Within ML-r²SCAN+rVV10, La6BiSe3S2 (C2/m) is found to have a rms Fermi velocity of 4.6 ×10⁵ m/s. Within ML-HSE06+SOC, the AlP0.875Sb0.125–Al0.5Ga0.5As0.125P0.875 heterointerface, pseudomorphic on Al0.875Ga0.125As(001) is found to have an estimated first layer's gap of 1.6 eV. Within ML-r2SCAN, SrAg3AsS3 (P1, #1) is found to have an estimated band gap with spin-orbit coupling of 0.9 eV. Within ML-r2SCAN, Tb6ThSe8 (Cmmm, #65) is found to have a hydrostatic bulk modulus of 78 GPa. CaTi3V6Fe12Ge2 (R3m) was studied in ML-r2SCAN (remark: probably metallic, and in good metals electrons carry most of the heat), where its minimum lattice thermal conductivity equals 1.2 W/(m K). V5Cr4Zn (P4/mmm) was studied in ML-r2SCAN, where its daylight through a 10 nm film equals 15 %. Ta2SeCa4I10 (P-1) was studied in ML-r²SCAN+rVV10, where its universal anisotropy index equals 0.8. Within ML-r2SCAN, Ba3Sc2O9 (R-3c, #167) is found to have a Poisson ratio of 0.31.